# Surrogate-model predictions for known or invented materials (not calculations)

Compound, Method, Remark, Result
amorphous Ti76Pb16La8 oxide, ML-r2SCAN+rVV10, a learned potential made the glass, density 5.10 g/cm3
MoSSe monolayer (S side down) contacted by Cd(0001), ML-r2SCAN+rVV10 with HSE06 band edges, this method failed a lab check, Ec − EF at the interface 0.17 eV
film of Ag(001) on ilmenite-structured ZnTiO3(10−14), ML-r2SCAN+rVV10 with HSE06 band edges, -, Ec − EF at the interface 1.17 eV
monolayer SnSe on ZrSiS, ML-r2SCAN+rVV10, -, energy per unit area to separate the interface into unrelaxed slabs 0.39 J/m^2